Compound  Theory  Remark  Electron barrier height [eV]
a-Sn0.7Zr0.3O2/GaN insulator-semiconductor interface  ML-r2SCAN with hybrid band edges  a learned potential made the glass; this method failed a lab check  -0.50
a-Ge0.7Hf0.3O1.22N0.52/Si insulator-semiconductor interface  ML-r2SCAN with hybrid band edges  a learned potential made the glass; this method failed a lab check  0.65
a-Mg0.6Hf0.4O1.4/InAs insulator-semiconductor interface  ML-r2SCAN with hybrid band edges  a learned potential made the glass; this method failed a lab check  3.34
a-Sc0.8Y0.2O1.5/1L MoTe2 insulator-semiconductor interface  ML-r2SCAN with hybrid band edges  a learned potential made the glass; this method failed a lab check  2.51
amorphous Hf2Dy2O7 on 4H-SiC  ML-r2SCAN with hybrid band edges  a learned potential made the glass; this method failed a lab check; 4f levels left out  0.44
amorphous Nb0.6Hf0.4S1.4N0.6 on 4H-SiC  ML-r2SCAN with hybrid band edges  a learned potential made the glass; this method failed a lab check  -0.12
a-InTaO4/Ge insulator-semiconductor interface  ML-r2SCAN with hybrid band edges  a learned potential made the glass; this method failed a lab check  1.07
a-BO1.71Sr0.19/GaN insulator-semiconductor interface  ML-r2SCAN with hybrid band edges  a learned potential made the glass; this method failed a lab check  3.74
a-Nb0.6Si0.4O1.4N0.6/Ga2AsSb insulator-semiconductor interface  ML-r2SCAN with hybrid band edges  a learned potential made the glass; this method failed a lab check  1.10
a-Al0.9Si0.1O1.55/InAlAs2 insulator-semiconductor interface  ML-r2SCAN with hybrid band edges  a learned potential made the glass; this method failed a lab check  2.04
amorphous Bi0.9Be0.1O1.45 on SiGe  ML-r2SCAN with hybrid band edges  a learned potential made the glass; this method failed a lab check  0.46
a-Hf0.6Sc0.4O1.1N0.47/Ge insulator-semiconductor interface  ML-r2SCAN with hybrid band edges  a learned potential made the glass; this method failed a lab check  2.01